Values estimated by a neural network for materials that may not exist (not simulated directly):

NaLaSrTeO6 (P-1, no. 2) by ML-r2SCAN shifted to the HSE06 gap → optical anisotropy Δn in the long-wavelength limit 0.019
K2Zn3S4 (Ibam, no. 72) by ML-r2SCAN shifted to the HSE06 gap → optical anisotropy Δn in the long-wavelength limit 0.05
Ba2CePaS6 (P21/c, no. 14) by ML-r2SCAN shifted to the HSE06 gap → optical anisotropy Δn in the long-wavelength limit 0.013
GdBrF2 (Cmcm, no. 63) by ML-r2SCAN shifted to the HSE06 gap → optical anisotropy Δn in the long-wavelength limit 0.08
KGa(SO4)2 (C2/m, no. 12) by ML-r2SCAN shifted to the HSE06 gap → optical anisotropy Δn in the long-wavelength limit 0.020
SrMgV4Cu2O14 (C2/m, no. 12) by ML-r2SCAN shifted to the HSE06 gap → optical anisotropy Δn in the long-wavelength limit 0.10
Ba5Ce3Y2Fe14O29 (P21/c, no. 14) by ML-r2SCAN+U shifted to the HSE06 gap → optical anisotropy Δn in the long-wavelength limit 0.08
MnV2Cd2O9 (Pnma, no. 62) by ML-r2SCAN shifted to the HSE06 gap → optical anisotropy Δn in the long-wavelength limit 0.09
Y2Te2Se (Cc) by ML-r2SCAN+rVV10 shifted to the HSE06 gap → optical anisotropy Δn in the long-wavelength limit 0.08
C12O14AgF6V6Sb (C2/c) by ML-r2SCAN+rVV10 shifted to the HSE06 gap → optical anisotropy Δn in the long-wavelength limit 0.4
SrAgGaF6 (P3m1, no. 156) by ML-r2SCAN shifted to the HSE06 gap → optical anisotropy Δn in the long-wavelength limit 0.011
Ti2Ga2CoGe2F14 (I-42m) by ML-r2SCAN+U shifted to the HSE06 gap → optical anisotropy Δn in the long-wavelength limit 0.03
C3H19AsRb2O12P2 (P1, no. 1) by ML-r2SCAN+rVV10 shifted to the HSE06 gap → optical anisotropy Δn in the long-wavelength limit 0.023
Sc2TeH2Br7F (P-1) by ML-r2SCAN+rVV10 shifted to the HSE06 gap → optical anisotropy Δn in the long-wavelength limit 0.16
Bi2O2(SO3) (Pnma) by ML-r2SCAN+rVV10 shifted to the HSE06 gap → optical anisotropy Δn in the long-wavelength limit 0.10
KTl2YBr6 (R3, no. 146) by ML-r2SCAN+rVV10 shifted to the HSE06 gap → optical anisotropy Δn in the long-wavelength limit 0.03
Li2MgTiO4 (C2/m) by ML-r2SCAN+U shifted to the HSE06 gap → optical anisotropy Δn in the long-wavelength limit 0.14
RbGaCr2O8 (P-62c, no. 190) by ML-r2SCAN shifted to the HSE06 gap → optical anisotropy Δn in the long-wavelength limit 0.024
Mg5V3O12F (P63/m, no. 176) by ML-r2SCAN shifted to the HSE06 gap → optical anisotropy Δn in the long-wavelength limit 0.018
BaDyBS4 (P21/m, no. 11) by ML-r2SCAN shifted to the HSE06 gap → optical anisotropy Δn in the long-wavelength limit 0.06
P38H34ClO2F (P21, no. 4) by ML-r2SCAN+rVV10 shifted to the HSE06 gap → optical anisotropy Δn in the long-wavelength limit 0.11
CsBaAuF6 (Imma) by ML-r2SCAN shifted to the HSE06 gap → optical anisotropy Δn in the long-wavelength limit 0.12
Ba3SnO5 (P4/ncc, no. 130) by ML-r2SCAN shifted to the HSE06 gap → optical anisotropy Δn in the long-wavelength limit 0.014
PCuNiSe3 (P212121) by ML-r2SCAN shifted to the HSE06 gap → optical anisotropy Δn in the long-wavelength limit 0.3
Zn2TiO4 (C2/m) by ML-r2SCAN+U shifted to the HSE06 gap → optical anisotropy Δn in the long-wavelength limit 0.13
Al4Ag6Te11 (P21/c) by ML-r2SCAN+rVV10 shifted to the HSE06 gap → optical anisotropy Δn in the long-wavelength limit 0.3
Ag2MnSnCl6 (R3, no. 146) by ML-r2SCAN+U+rVV10 shifted to the HSE06 gap → optical anisotropy Δn in the long-wavelength limit 0.016
ZrFeO3 (C2/c) by ML-r2SCAN+U shifted to the HSE06 gap → optical anisotropy Δn in the long-wavelength limit 0.06
Ga4Te3S (P63mc, no. 186) by ML-r2SCAN+rVV10 shifted to the HSE06 gap → optical anisotropy Δn in the long-wavelength limit 0.12
Ba2AgOF6 (C2/c) by ML-r2SCAN+U shifted to the HSE06 gap → optical anisotropy Δn in the long-wavelength limit 0.6
GaPaI6 (C2/m, no. 12) by ML-r2SCAN+rVV10 shifted to the HSE06 gap → optical anisotropy Δn in the long-wavelength limit 0.21
SbMg2AlSe4 (P21, no. 4) by ML-r2SCAN shifted to the HSE06 gap → optical anisotropy Δn in the long-wavelength limit 0.18